Surrogate-model predictions

We ran estimated r2SCAN+rVV10 on orthorhombic FeAl3Si2 (001) on top of tetragonal AgIn5Se8 (001) (remark: this method failed a lab check: work of separation) and found that its work of separation per unit area is 1.4 J/m2.
We ran estimated r2SCAN+rVV10 on hexagonal NiSb (10-10) on top of cubic Nb3Ge (100) and found that its work of separation per unit area is 3 J/m2.
When Pt(001) on MoN(0001) (δ-MoN structure) is calculated with estimated r2SCAN+rVV10 (remark: this method has passed no lab check, and failed one on pairs that react), the interface separation energy is 3.2 J/m2.
When I4/mmm In(101) on R-3c AlF3(0001) is calculated with estimated r2SCAN+rVV10 (remark: this method failed a lab check: work of separation), the work of separation per unit area is 0.2 J/m2.
When hexagonal Al5C3N (0001) on top of orthorhombic BaPdS2 (110) is calculated with estimated r2SCAN+rVV10, the work of separation per unit area is 0.7 J/m2.
We ran estimated r2SCAN+rVV10 on P6/mmm ThNi2(10-11) on P63/mmc Ru(0001) and found that its work of separation per unit area is 4 J/m2.
When tetragonal NbPd3 (001) on top of tetragonal BaZrN2 (001) is calculated with estimated r2SCAN+rVV10 (remark: this method failed a lab check: work of separation), the work of separation per unit area is 1.5 J/m2.
When cubic CdF2 (111) on top of rhombohedral MoS2 (0001) is calculated with estimated r2SCAN+rVV10, the work of separation per unit area is 0.3 J/m2.